# Values estimated by a neural network for real and hypothetical materials

1. HoAs(100) [Fm-3m]/NiMnSb(111) [F-43m] interface: ML-r2SCAN+rVV10 work function of the film minus that of the substrate 0.3 eV
2. monoclinic NiBr2O6 (space group P2_1, no. 4), at 300 K: ML-DFT (r2SCAN) phonon thermal conductivity (κph) 1.8 W m-1 K-1
3. orthorhombic Bi2HgSrCs2 (space group Pmc2_1, no. 26): ML-DFT (r2SCAN) DOS effective mass m*_DOS (holes) 1.0 m0
4. tetragonal BiCa2 (space group P4/nmm, no. 129): ML-r2SCAN+rVV10 average interband dielectric loss factor ε″ over the 800–2500 nm band 4
5. trigonal V2TlRb3O8 (space group P-3m1, no. 164): ML-hybrid DFT (HSE06) estimated min. direct gap 4.3 eV
6. tetragonal AlCo5Li4 (space group P4/mmm, no. 123): ML-DFT (r2SCAN) colour parameter L* 81
7. rhombohedral KBaTaTe2W2 (space group R3m, no. 160): ML-r2SCAN+rVV10 (ρλ)_max (worst transport axis) 400 ×10⁻¹⁶ Ω m²
8. tetragonal CuLuAs2 (space group P4/nmm, no. 129): ML-DFT (r2SCAN) max. atomic-sphere spin moment ms 0.3 Bohr magnetons
9. monoclinic SrV3Ge6Mo3O26 (space group C2/m, no. 12): ML-hybrid DFT (HSE06) electronic contribution to the polarizability 53 Å³ per formula unit
10. orthorhombic Ga2Zn2Li2S7 (space group P2_12_12, no. 18), at 300 K: ML-DFT (r2SCAN) four-phonon share of heat-carrying phonon scattering in per cent 9
11. Hf5ThScC7 (space group Amm2): ML-DFT (r2SCAN) vibrational Helmholtz free energy at 200 K 51 meV atom⁻¹
12. cubic Fe2Mg7O9 (space group Fm-3m, no. 225): ML-r2SCAN+U energy by which FM order is favored over the best competing order -20 meV per magnetic atom
13. orthorhombic GaOsRuY2 (space group Imm2, no. 44): ML-DFT (r2SCAN) longitudinal speed of sound 4.4 km s⁻¹
14. V4CrSiP4O20 (space group P21/m), at 300 K: ML-r2SCAN+U phonon thermal conductivity (κph) 5 W m-1 K-1
15. monoclinic CoH6S4O16 (space group P2_1/c, no. 14): ML-r2SCAN+U+rVV10 and HSE06 maximum IR mode intensity 7672 km/mol
16. rhombohedral Cu4Pr3CaBa (space group R-3m, no. 166): ML-r2SCAN+rVV10 ratio of absorption cross-section to particle volume for a small sphere suspended in water at wavelengths of 400 to 700 nm 26 μm²/μm³
17. orthorhombic ordered KBr0.75I0.25 (space group Cmmm, no. 65): ML-r2SCAN+rVV10 energy separation between the two highest valence bands 0.00 eV
18. BaSb2O6(10-12) [P-31m] with an AlAs(110) [F-43m] overlayer: ML-r2SCAN+rVV10 with HSE06 band edges CBO (film − the substrate) 0.6 eV
19. orthorhombic Ni2YGe (space group Pnma, no. 62): ML-DFT (r2SCAN) mean atomic volume 16 A^3/atom
20. (001) monoclinic Ta3EuO9 surface (space group P2_1/m, no. 11): ML-DFT (r2SCAN) occupied surface-state energy relative to the VBM 0.27 eV
21. Pa (space group I4/mmm): ML-DFT (r2SCAN) fraction of incident sunlight absorbed by an opaque specimen 23 %
22. monoclinic MoEuO4F (space group P2_1/c, no. 14): ML-r2SCAN shifted to the HSE06 gap index of refraction at 589 nm 1.9
23. monoclinic InO2 (space group C2/m, no. 12), at 300 K: ML-DFT (r2SCAN) median τph (heat carriers) 18 ps
24. Y3PdPt2Mg3 (space group P-62m): ML-DFT (r2SCAN) TD 230 K